Approximate values: calculated results with some random noise added.

Approximate HSE06 | the (Ga_Si + Se_Si) complex in diamond cubic elemental silicon | pair binding energy for Fermi level at the conduction band minimum (energy cost of separating the pair) | about 1.09 eV
Property: band offset shift (In0.5Ga0.5P − GaAs); system: a substitutional Sb impurity (As or P site) at the In0.5Ga0.5P/GaAs(001) interface (1.56·10¹⁴ at./cm²); approximate HSE06 value: about 0.00 eV.
The predicted ΔE_v (ZnSe relative to Hg0.3125Mg0.6875S) for the junction between ZnSe and HgxMg1−xS (x = 0.3125) (substrate: GaAs(110)), using approximate HSE06+SOC, is 0.7 eV.
Approximate HSE06 puts the pair binding energy for neutral defects (energy cost of separating the pair) for the (Be_B + N_B) complex in hexagonal boron nitride at 2.85 eV.
Applied to sample 1 of germanium contacted by amorphous Ti0.50Ge0.50 with the Ge atom at site 1 of plane 1 (adjacent to 1 Ti and 4 Ge) replaced by B, approximate HSE06+SOC gives the energy change on segregation from the bulk as about 0.08 eV.
This section concerns SnO(001) grown on FeP2(101), whose ΔE_c (SnO relative to FeP2) in approximate r2SCAN+rVV10 with HSE06 band edges is about -1.10 eV.
Result for the (Ca_Al + Zr_Al) complex in wurtzite aluminium nitride (P6_3mc), approximate HSE06 level, (+1/0) CTL above the VBM: about 0.08 eV.
We report the approximate HSE06 migration barrier E_m in the [0 0 1] direction for diffusion of interstitial calcium in α-quartz silicon(IV) oxide (q = +2) as 0.34 eV.
The pair binding energy for neutral defects (energy cost of separating the pair) that approximate HSE06 assigns to Cl on O's site next to interstitial H in Cu2O (Pn-3m) is about 1.4 eV.
Q: What is the approximate PBE0 pair binding energy for (Ge_Al–Mg_Al)⁰ formed from Ge_Al⁺¹ + Mg_Al⁻¹ (energy cost of separating the pair) for the (Ge_Al + Mg_Al) complex in wurtzite aluminium nitride (P6_3mc)? A: about 0.6 eV.
For the (N_O + H_i) complex in θ-aluminum(III) oxide (C2/m), approximate r2SCAN gives the (+2/0) CTL above the VBM as about -0.1 eV.
In the case of the (Ba_Hf + V_O) complex in monoclinic hafnium(IV) oxide (P2_1/c), the lowest total energy found for defects 3.73 Å apart minus that of the nearest pair in the 0 charge state from approximate r2SCAN is about 2.60 eV.
For Cu migration by the interstitial mechanism in GaAs (F-43m, zinc-blende, charge +1), the 3D migration energy barrier E_m at the approximate HSE06 level of theory is about 0.10 eV.
